Crystal & Theory & Remark & n-type Schottky barrier height [eV] \\
\hline
monolayer bismuth selenide in contact with copper(100) & ML-r2SCAN+rVV10 with HSE06 band edges & this method failed a lab check & -0.80 \\